About these data: all values are estimated by a machine-learned model of the named method and are neither calculated nor measured. Some random noise has been added.

System: W(110)/rock salt-structured MgO(110) with 1/4 ML of nitrogen between film and substrate (remark: not checked against measurements); functional: estimated DFT (r2SCAN); relaxed work of separation (cost per unit area of detaching the film, with the impurity on the more favourable face): 1.2 J m-2.
For reference, the estimated DFT (r2SCAN) interfacial segregation energy (energy at the preferred interface site, taking the semiconductor interior as zero) for interstitial silver in the interfacial region of WNi4/Si(111) (remark: an idealized interface) is -1.9 eV.
[estimated r2SCAN+rVV10] The relaxed interfacial work of separation for an overlayer of W(110) on anti-CdI2-structured Nb2C(0001) with 1.1e15 atoms/cm² of chlorine at the buried interface (remark: this method has passed no lab check, and failed one on pairs that react) is 0.50 J m-2.
Our estimated hybrid DFT (HSE06) estimate of the trap binding energy (last interstitial only, all species neutral, positive if trapped) for an interstitial iron atom added to a vacant site bordered by two Zn in substitutional positions in diamond-cubic Ge is about 2.3 eV.
This section concerns a complex of interstitial S and interstitial Pd (S_i–Pd_i) in zinc-blende SiGe (chemically ordered alloy), whose complex binding energy (neutral defects, positive = bound) in estimated hybrid DFT (HSE06) is 1.1 eV.
Note that the estimated DFT (r2SCAN) dopant segregation energy (best interface site relative to the semiconductor interior, negative if the interface is preferred) for the Co_i defect at the interface of Ge(100) with an overlayer of Mo3Si (A15) (remark: an idealized interface) is -2.5 eV.
Our estimated DFT (r2SCAN) estimate of the segregation energy (final minus initial energy as the dopant leaves the semiconductor interior for the best interface site) for Mo3Ga on Si(110) with boron on the Si sublattice at the interface (remark: an idealized interface) is -1.2 eV.
Note that the estimated r2SCAN+rVV10 work of separation (relaxed separated slabs minus the joined interface, per unit area, with the impurity on its preferred side) for the Os(0001)/CrB-structured VB(111) stack with manganese at 0.75 monolayer coverage between the layers (remark: this method has passed no lab check, and failed one on pairs that react) is 6.0 J m-2.
